Rough figures, taken from calculations and perturbed at random.

We consider an amorphous Ti₀.₅₀Si₀.₅₀ contact on Si (sample 6) with Ga in place of the Si atom at site 1 in the film (adjacent to 2 Ti and 4 Si), for which the approximate r²SCAN (Ansatz, on VASP's structure, k points: 4) ΔSBH for electrons is 0.0 eV.
The short answer is that the approximate r²SCAN (VASP, relaxed) ΔSBH for electrons for Sb for Si in the film (site 12, with 5 Ti, 1 Ge and 1 Si as neighbours) at a contact of amorphous Ti0.33(Si,Ge)0.67 on Si0.5Ge0.5, sample 1 is 0.0 eV.
The approximate HSE06 + spin-orbit coupling number for the ΔSBH for electrons of Sb substituting for Si in atomic plane 1 of the interface between amorphous Ti₀.₅₀(Si,Ge)0.50 and Si₀.₅Ge₀.₅ (site 1, coordinated by 2 Ge and 2 Si, sample 11) is about -0.59 eV.
The approximate r²SCAN (VASP, relaxed) number for the ΔSBH for electrons of the Si/amorphous Ti₀.₅₀Si₀.₅₀ interface (sample 23) with Sn in place of Si at site 3 of layer 2 (neighboring atoms: 2 Ti and 3 Si) is -0.09 eV.
Entry for Ga for Si in plane 2 (site 2, with 2 Ge and 2 Si as neighbours) at a contact of amorphous Ti0.50(Si,Ge)0.50 on Si0.5Ge0.5, sample 3: approximate r²SCAN (VASP, relaxed) ΔSBH for electrons = 0.18 eV.
This section concerns the indium interstitial at site 2 (1 Ti and 6 Si neighbours) in an amorphous Ti₀.₅₀Si₀.₅₀ contact layer on silicon (sample 4), whose ΔSBH for electrons in approximate r²SCAN (VASP, relaxed, spin orbit: False) is about 0.26 eV.
According to approximate HSE06 + spin-orbit coupling, the ΔSBH for electrons for silicon contacted by amorphous Ti₀.₅₀Si₀.₅₀ (sample 9) with Al in place of Si at site 4 of plane 4 (4 neighboring Si atoms) equals about 0.6 eV.
